ML estimates for real and hypothetical materials.

With ML-r2SCAN, we obtain for NiRhSn2 (No. 123) an absorptive part ε2 of the interband dielectric function averaged from 800 to 2500 nm of 26.2.

With ML-r2SCAN, we obtain for Ca15MgBi9Pd11 (No. 2) an absorptive part ε2 of the interband dielectric function averaged from 800 to 2500 nm of 17.1.

Calculations on La2CuAsAu2 (No. 139) with ML-r2SCAN yield an absorptive part ε2 of the interband dielectric function averaged from 800 to 2500 nm of 21.6.

Calculations on ScMgIr6 (No. 123) with ML-r2SCAN yield an absorptive part ε2 of the interband dielectric function averaged from 800 to 2500 nm of 61.3.

With ML-r2SCAN, we obtain for Pd4CuInAs (No. 123) an absorptive part ε2 of the interband dielectric function averaged from 800 to 2500 nm of 32.0.

Calculations on TiTa2Al (No. 123) with ML-r2SCAN yield an absorptive part ε2 of the interband dielectric function averaged from 800 to 2500 nm of 42.4.

With ML-r2SCAN, we obtain for TiAu6Sb (Fmmm) an absorptive part ε2 of the interband dielectric function averaged from 800 to 2500 nm of 48.8.

With ML-r2SCAN, we obtain for Sr2CoLaO6 (No. 225) an absorptive part ε2 of the interband dielectric function averaged from 800 to 2500 nm of 3.8.

Calculations on ScFeRu2 (Pmma) with ML-r2SCAN yield an absorptive part ε2 of the interband dielectric function averaged from 800 to 2500 nm of 57.6.

Calculations on ZrPd14Cu (No. 123) with ML-r2SCAN yield an absorptive part ε2 of the interband dielectric function averaged from 800 to 2500 nm of 56.3.

Calculations on Ba2SrBe9Sn9Rh12 (Cmm2) with ML-r2SCAN yield an absorptive part ε2 of the interband dielectric function averaged from 800 to 2500 nm of 31.0.

Calculations on PdRu2As (No. 63) with ML-r2SCAN yield an absorptive part ε2 of the interband dielectric function averaged from 800 to 2500 nm of 43.2.